Output of a DFT surrogate for possibly hypothetical materials (not calculations).

Within ML-DFT (r2SCAN), Pd16InV3Sr4 in F-43m, no. 216 is found to have a plasma energy ħω_p of 2.06 eV.